Estimates, from a fitted model

Columns: ML-estimated Debye temperature [K]; ML-estimated bulk modulus B [GPa]
Ca0.686Ba0.294Fe4Bi12.08 | 160, 59
TiSi0.08Ge0.92Rh0.25Sb | 350, 110
calcium strontium palladium phosphide Ca$_{0.66}$Sr$_{0.34}$Pd$_3$P | 230, 110
indium tantalum titanium carbide InTaTiC | 410, 180
Ba-Sr-Pb compound Ba$_{0.8}$Sr$_{0.2}$Pb$_3$ | 130, 34
gadolinium yttrium cobalt oxide Gd$_3$Y$_6$Co$_5$O$_{21}$ | 450, 160
F$_5$H$_8$I$_2$NOV | 200, 13
gadolinium niobium silicide Gd$_6$Nb$_4$Si$_{43}$ [P6$_3$/mcm] | 500, 110
Ni0.3V0.7S0.963 | 410, 100
La-Fe compound La$_3$Fe$_2$ | 160, 38
zirconium niobium arsenide ZrNbAs | 370, 150
Ti$_4$Mo$_5$H$_4$Se$_2$O$_{23}$ | 330, 49
Al0.1P0.9 | 390, 37
Zr-Ti-Al compound ZrTi$_2$Al$_4$ | 510, 110
molybdenum ruthenium germanide MoRuGe | 420, 230
CeNiPO$_{0.94}$F$_{0.06}$ | 340, 120
vanadium niobium telluride VNb$_3$Te$_4$ | 230, 67
ScNb$_3$Ge$_{12}$Ru$_4$Pt$_3$ | 340, 180
SrNiS2 | 330, 52
SrSc$_3$HgPdAu$_3$ | 210, 90
yttrium platinum oxide Y$_2$Pt$_2$O$_7$ | 450, 220
Sc-Al-Ni compound ScAlNi$_4$ | 440, 160
aluminum germanide Al$_2$Ge | 370, 71
Tb0.08Bi0.92ClO | 210, 52
terbium aluminum arsenide Tb$_2$Al$_3$As$_2$ | 320, 77
DyMgCu4 | 300, 90
erbium copper oxide ErCuO$_2$ | 320, 130
manganese chromium oxide Mn$_3$CrO$_4$ | 500, 150
CaGe5 | 300, 61
lutetium titanium molybdenum oxide Lu$_2$TiMo$_3$O$_{14}$ | 340, 80
Mo$_5$P$_{0.9}$B$_{2.1}$ | 500, 280
Sm6VAs2 | 220, 59